Machine-learning estimates, not calculations

compound	symmetry	system	functional	remark	result
ceria (CeO2)	Fm-3m	first-neighbour pair formed by C occupying one Ce site and a single Cu interstitial	estimated HSE06	shallow levels aren't counted	transition level above valence band (+1/-1) 2.67 eV
HfZrO4	Pc	Al_Zr-W_Hf complex, an ordered alloy	ML-estimated HSE06	shallow levels aren't counted	distance of the +1/0 level below the conduction band 2.23 eV
α-Al2O3	-	one F atom in an interstitial position adjacent to Ta on the Al sublattice	ML-HSE06	-	reaction energy gain for Ta_Al(-1) + F_i(-1) → Ta_Al–F_i(-2) 0.25 eV
bixbyite In2O3	Ia-3	complex of zirconium substituting for indium and a N_i interstitial	ML-HSE06	shallow levels aren't counted	(+1/0) level measured from the valence band maximum 1.65 eV
diamond cubic Si	Fd-3m	interstitial Co atom as a nearest neighbour of one Ag atom in place of a host Si atom	ML-predicted HSE06	shallow levels aren't counted	+1/0 thermodynamic level below the CBM 0.75 eV
ZrSiO4	I41/amd	migration of interstitial palladium, zircon-type, charge +2	ML-estimated HSE06	-	migration energy 0.86 eV
GaN	P63mc	Se_int with charge 0, wurtzite	ML-estimated r2SCAN	-	hopping barrier for long-range diffusion 1.25 eV
wurtzite ZnO	-	substitutional silver on the zinc sublattice paired with the oxygen vacancy	estimated HSE06	shallow levels aren't counted	energy of the +1/-1 transition below the conduction band bottom 0.52 eV
rhombohedral LaAlO3	R-3c	single Se atom replacing O as a nearest neighbour of the Ti-on-La substitution	ML-predicted HSE06	shallow levels aren't counted	transition level above valence band (+3/+1) 1.27 eV
baddeleyite-type HfO2	-	Ca_Hf-Ca_Hf pair	surrogate HSE06	-	binding energy of the +1 complex 0.81 eV
4H-SiC	-	Se occupying one C site immediately neighbouring a single S atom replacing C	ML-HSE06	shallow levels aren't counted	+2/+1 thermodynamic level below the CBM 0.69 eV
germanium	-	one Zn atom in place of a host Ge atom adjacent to Si at a site normally held by Ge	surrogate HSE06	-	neutral binding energy -0.05 eV
diamond	-	In on C's site next to a vacancy of C	ML-estimated HSE06	-	complex binding energy for total charge -3 8.51 eV
h-BN	-	one As atom in place of a host N atom and the Zn-on-B substitution side by side	estimated HSE06	-	complex binding energy with E_F at mid-gap 0.53 eV
beta-Si3N4	P63/m	Ti_Si-Zr_Si complex	surrogate HSE06	shallow levels aren't counted	ε(0/-1) referenced to the valence band edge 3.48 eV
wurtzite AlN	-	iron in place of one aluminum atom paired with germanium at an aluminum site	estimated HSE06	shallow levels aren't counted	(0/-2) level measured from the valence band maximum 5.11 eV